Estimates, from a fitted model

For each compound: ML-estimated bandgap [eV]; ML-estimated mean atomic volume [Å³]; ML-estimated characteristic Debye temperature [kelvin]; ML-estimated bulk modulus K [gigapascals]; ML-estimated formation enthalpy [eV/atom]
Zn2GeS4 is 3.12 21 317 53 -0.79
P₂Se₉Sn is 1.73 28 163 16.6 -0.18
CsKCl2 is 8.18 35 176 17.1 -2.28
Li₀.₀₈Rb₁.₉₂PdC₂ is 2.74 26 194 31.4 -0.03
Cr2S4O11 is 2.84 13.9 361 28.3 -1.58
Bi₄S₇Sr is 1.01 25 209 43.6 -0.66
CsSnCl₀.₀₆Br₂.₉₄ is 1.86 39 139 17.7 -1.37
Al₀.₈₅Hf₀.₁₅As [F4̄3m, No. 216] is 1.80 23 333 75 -0.63
BiOSe₂Tm is 0.76 23 193 68 -1.74
Cd₆Hg₂S₁₄Si₃ is 2.71 23 224 46.6 -0.71
Sn₀.₃Ca₀.₇Se [Fm3̄m, No. 225] is 1.76 27 260 48.4 -1.64
AgAsSnO3 is 2.37 15.6 243 49.6 -1.17
CaNb2O3(AsO4)2 [C2/c] is 3.42 13.4 437 82 -2.38
As₃Ga₂K is 0.99 25 236 37.9 -0.45
Cu₂O₁₃Sc₂Sn₄ is 2.69 11.6 500 165 -2.20
RbTa(AsS4)2 is 2.01 25 186 16.1 -0.61
F₇GaLi₂Mg is 9.87 10.9 489 70 -3.33
Br₆PtRb₂ is 1.81 32 124 13.9 -1.19
CuW₀.₇₄S₀.₂₆O₄ [P2/c, No. 13] is 2.46 11.6 369 106 -1.64
Ga₁.₈Cs₀.₁S₂.₉ is 3.11 22 299 44.8 -1.06
Cu₆Ge₅Mn₃Se₂₀Sr₄ is 1.79 24 223 46.1 -0.84
Ga₂InLiS₅ is 3.40 22 284 41.5 -1.01
BaGa₁.₉₄In₀.₀₆SnSe₆ is 2.10 28 199 33.8 -1.01
Mn₀.₁Zn₀.₉SiN₂ is 4.02 10.6 708 205 -1.01